According to ML-DD-RSH-CAM, Se vacancy in BaZn4S4Se in Imm2 (remark: further charges may be stable) has a charge-state transition level (0/-1) referenced to the VBM of 3.05 eV.
At the ML-r2SCAN+rVV10 with HSE06 band edges level, P21/c Co2Al9(101) on F-43m CuI(110) (remark: this method failed a lab check) shows a φ_Bn of 1.61 eV.
At the ML-HSE06 level, Cd vacancy in MgCdS2 in P-4m2 (remark: further charges may be stable) shows a charge-state transition level (0/-1) referenced to the VBM of 1.40 eV.
At the ML-r2SCAN level, monoclinic ZnAlP2N5 in Cm, monoclinic shows a modulus of rigidity of 100 GPa.
At the ML-r2SCAN with HSE06 band edges level, a calcium vacancy (VCa) in triclinic CaSi7P10 in P1, triclinic (in the growth environment that most promotes this defect) (remark: further charges may be stable) shows an energy of defect formation with the Fermi level at the gap centre of 1.63 eV.
At the ML-r2SCAN+rVV10 level, a (011)-oriented monoclinic SrBiBS4 surface in P21/m, monoclinic shows a VBM depth below vacuum of 5.57 eV.
At the ML-r2SCAN level, CsAu2F8 in C2/m shows a ħω_p of 1.52 eV.
At the ML-r2SCAN with hybrid band edges level, amorphous Si0.6Sr0.4O0.97N0.42 on InGaSb2 (remark: a learned potential made the glass; this method failed a lab check) shows a conduction band offset of Si0.6Sr0.4O0.97N0.42 with respect to InGaSb2 of 3.20 eV.
According to ML-r2SCAN, the (100) facet of monoclinic ScB2O4(OH) in P21/c, monoclinic has a VBM depth below vacuum of 7.45 eV.
According to ML-r2SCAN+rVV10 with HSE06 band edges, an Ag(111) coating on SrF2(110) (fluorite structure) has a φ_Bn of 4.34 eV.
At the ML-r2SCAN+rVV10 level, the (11-26) surface of SrTiO3 in P63/mmc shows a VBM depth below vacuum of 5.91 eV.
According to ML-r2SCAN, tetragonal HfPb5Zn4 in P4/mmm, tetragonal has an enthalpy of formation of 0.09 eV/atom.
According to ML-r2SCAN, amorphous Ga70Si25Al5 oxide (remark: a learned potential made the glass) has a zero-frequency dielectric constant of 8.8.
At the ML-r2SCAN level, the hafnium–gallium anti-site defect pair in hexagonal Hf2Ga6As7Pt6 in P63/mmc, hexagonal (charge: 0) shows an energy required to interchange two atoms on nearby lattice sites of 1.45 eV.
According to ML-HSE06+SOC, the Si0.40625Ge0.5Sn0.09375/Si0.25Ge0.75 interface, (001) orientation, at the in-plane lattice constant of Si0.625Ge0.375 (remark: this method failed a lab check) has a valence band offset of Si0.40625Ge0.5Sn0.09375 with respect to Si0.25Ge0.75 of 0.07 eV.
According to ML-r2SCAN with HSE06 band edges, silver at the arsenic position (AgAs) in tetragonal GaAlAs2 in P-4m2, tetragonal (in the growth environment that most promotes this defect) (remark: further charges may be stable) has an energy of defect formation with the Fermi level at the gap centre of 2.50 eV.